Estimates, from a fitted model

For each compound: ML-estimated direct gap [eV]; ML-estimated formation energy [eV/atom]; ML-estimated Debye θ [K]
CdSe0.04S0.96 (P63mc): 2.5 -0.78 210
Si₂P₃Fe: 1.1 -0.37 590
KBi₂Br₇: 3.0 -1.00 110
InGeI₇: 1.8 -0.43 110
(ZnH3NH3)3In2I9: 3.3 -0.41 140
ScGaO3: 5.6 -3.11 610
AgIn₀.₉₇Sn₀.₀₃O₂: 3.0 -1.25 290
SrTmCu₀.₈₅Ag₀.₁₅Se₃: 2.3 -1.72 230
InAlTe₃: 1.5 -0.55 170
GeC₈N₆: 5.2 0.42 270
orthorhombic CsMgAsS₄ (#62): 3.1 -0.97 200
BaHoCuSe₃: 2.1 -1.79 220
BiSeCl: 1.7 -0.67 150
ZnSiNiTe4: 0.9 -0.32 190
Mn₁.₅₃₆Co₀.₃₈₄Ge₁.₀₄O₄: 3.0 -1.97 450
S₄SiC₄: 3.4 0.13 220
CaZnSeO: 3.6 -2.05 320
Al₆S₇: 2.7 -1.15 410
Sb₃Si₃Pt: 0.9 -0.25 310
Cs₄BiAs₃Ga₇: 0.8 -0.39 160
RbPbCl₃: 3.9 -1.63 150
Ga2HgTe4: 1.2 -0.38 180
C₈H₁₆Au₂Si₈Ni: 2.4 -0.05 310
O₈H₅BrCl₃N₃: 3.9 -0.27 220
Sr₃Zr₂Ag₂S₈: 2.0 -1.74 270
CoGe₃P₃: 1.0 -0.25 470
TmCdCuSe₃: 2.0 -1.14 200
EuAlCl5: 4.2 -2.26 200
Cu(GeP)₃: 1.0 -0.12 370
NdFe₃O₆: 2.3 -2.25 470
Cd2BO4: 3.3 -1.85 310
orthorhombic ZnSiSb₂ (#33): 1.5 -0.06 280